Neural-network predictions for possibly hypothetical materials

ML-r2SCAN+U gives Fe₁₀Si₉Mo₆O₄₀ (C2/c) (at 300 K) a lattice contribution to the thermal diffusivity of 1.9 mm²/s.